Estimates from a network trained on simulations for real and hypothetical materials (not simulated directly):

Within ML-HSE06, AgCuHfY$_{2}$Zn$_{5}$ in P$\bar{3}$m1, no. 164 is found to have an estimated band gap E$_{g}$ of 0.00 eV. The (0 0 1) surface of LaO5SiSm in P-1 (from the bulk band edges) was studied in ML-r²SCAN (remark: 4f levels left out), where its ionization potential equals 5.68 eV. Within ML-HSE06, Ca$_{2}$Mo$_{2}$O$_{12}$Ra$_{3}$Sr in P$\bar{4}$m2, no. 115 is found to have an ion-clamped dielectric constant of 4.22. melt-quenched amorphous In$_{49}$Te$_{46}$Cu$_{5}$ was studied in ML-r²SCAN+rVV10 (remark: a learned potential made the glass), where its Young modulus equals 33.0 GPa. Li vacancy in Li3Tm2InSe6 in C2/m (in the growth that favours it most) was studied in ML-r²SCAN+rVV10 with HSE06 band edges (remark: further charges may be stable), where its defect formation energy at mid-gap equals 0.23 eV. Within ML-r²SCAN, the Hf$_{2}$Au–H-terminated diamond(110) interface is found to have an interfacial energy γ of 0.73 J/m². Within ML-r²SCAN, BaMnSnRh intermetallic in P$\bar{3}$m1, no. 164 is found to have a modulus of rigidity of 22.7 GPa. Within ML-r²SCAN, CuSb in P63/mmc is found to have an intrinsic resistivity at 300 K of 11.5 μΩ·cm. Within ML-r²SCAN+rVV10, the (21$\bar{3}$1) OPr$_{3}$Se$_{4}$ surface in R3m, no. 160 is found to have a surface energy of 0.66 J/m². The (001) surface plane of barium tin nitride Ba$_{3}$SnN in P4/mmm, no. 123 was studied in an ML model of the study of adsorption in HSE06+D4 (starting from r²SCAN's structures), where its S adsorption energy (HSE06+D4) equals -2.52 eV. Sn and Au on each other's sites in ThScAu2InSn in P3m1 (charge: 0) was studied in ML-r²SCAN, where its energy required to interchange two atoms on nearby lattice sites equals 1.29 eV. Within ML-HSE06 with spin–orbit coupling, GaAs0.1875Sb0.8125/In0.0625Ga0.9375Sb on GaSb(001) (remark: this method failed a lab check) is found to have a valence band offset of GaAs$_{0.1875}$Sb$_{0.8125}$ with respect to In$_{0.0625}$Ga$_{0.9375}$Sb of -0.04 eV. LiNb3O5 in I4cm was studied in ML-r²SCAN (remark: without LO-TO splitting), where its highest-frequency Γ mode without LO–TO splitting equals 705 cm^-1. amorphous Sc57Se40Te3 was studied in ML-r²SCAN+rVV10 (remark: a learned potential made the glass), where its gravimetric density equals 4.21 g/cm³. Within ML-r²SCAN, the (100) O$_{5}$Si$_{2}$Sr surface in Pbam, no. 55 is found to have an ionization potential of 6.05 eV. Within ML-r²SCAN+rVV10, the ytterbium zinc antimonide YbZn$_{2}$Sb$_{2}$ in P$\bar{3}$m1, no. 164 is found to have a plasma frequency of 1.44 eV. KBa2Mg5Sb2As3 in I4/mmm was studied in ML-HSE06, where its estimated band gap E$_{g}$ equals 1.10 eV. Within ML-r²SCAN, Cd and Be on each other's sites in CdBeS2 in I-42d (charge: 0) is found to have an energy required to interchange two atoms on nearby lattice sites of 0.54 eV. Within an ML model of a learned potential, melt-quenched amorphous S$_{75}$As$_{11}$Sb$_{11}$Ge$_{3}$ is found to have a specific mass of 2.89 g/cm³. melt-quenched amorphous Ta$_{2}$O$_{5}$-P$_{2}$O$_{5}$-Li$_{2}$O (39 mol% P$_{2}$O$_{5}$ and 4 mol% Li$_{2}$O, balance Ta$_{2}$O$_{5}$) was studied in ML-r²SCAN+rVV10 (remark: a learned potential made the glass), where its Young modulus equals 73 GPa. a-Zr$_{84}$Ta$_{16}$ was studied in ML-r²SCAN (remark: a learned potential made the glass; the modulus is about 15% above a fully relaxed glass's), where its Young modulus equals 67 GPa. CoAl(110) on PbF2(111) (fluorite structure) was studied in ML-r²SCAN+rVV10 with HSE06 band edges, where its electron barrier height equals 2.24 eV. CrLaO8P2 in P-3 was studied in ML-r²SCAN+U (remark: without LO-TO splitting), where its highest-frequency Γ mode without LO–TO splitting equals 1157 cm^-1. Within ML-r²SCAN, As$_{6}$Ca$_{5}$O$_{31}$Sr$_{7}$Ti$_{2}$ in R$\bar{3}$, no. 148 is found to have a bulk modulus of 128 GPa. Within an ML model of the study of a defect (r²SCAN, against HSE06's band edges), N$_{O}$ in lutetium tungsten oxide Lu$_{2}$W$_{2}$O$_{9}$ in Pbcn, no. 60 (remark: further charges may be stable) is found to have a mid-gap defect formation energy in the most favourable chemical-potential limit of 2.52 eV. Within ML-r²SCAN, Bi2GeSe5 in P21/c is found to have an enthalpy of formation of -0.36 eV per atom. The (210) surface of Hf3Au4Sn4 in Pmn21 was studied in ML-r²SCAN, where its surface energy equals 1.16 J/m². Within ML-r²SCAN+rVV10 with HSE06 band edges, TiAl(101) (P4/mmm) deposited on Y$_{3}$TaO$_{7}$(110) (C222$_{1}$) (remark: this method failed a lab check) is found to have an electron barrier height of 0.69 eV. melt-quenched amorphous TiO$_{2}$-ZrO$_{2}$-BaO (40 mol% ZrO$_{2}$ and 14 mol% BaO, balance TiO$_{2}$) was studied in ML-r²SCAN+rVV10 (remark: a learned potential made the glass), where its gravimetric density equals 4.79 g/cm³. InGaP$_{2}$(001) (P$\bar{4}$m2) [zincblende (100)] with a LaS(100) (Fm$\bar{3}$m) overlayer was studied in ML-r²SCAN+rVV10 (remark: this method failed a lab check), where its ideal work of separation (W$_{sep}$) equals 1.40 J/m². A dilute Pt solute in Ru in P63/mmc was studied in ML-r²SCAN, where its enthalpy of solution from the pure element equals 0.10 eV. Within ML-HSE06 with spin–orbit coupling, an In$_{0.9375}$Ga$_{0.0625}$As/Hg$_{0.375}$Zn$_{0.625}$S$_{0.5}$Te$_{0.5}$ heterostructure on a (001) InP substrate (remark: this method failed a lab check) is found to have a conduction band offset of Hg$_{0.375}$Zn$_{0.625}$S$_{0.5}$Te$_{0.5}$ with respect to In$_{0.9375}$Ga$_{0.0625}$As of 0.44 eV.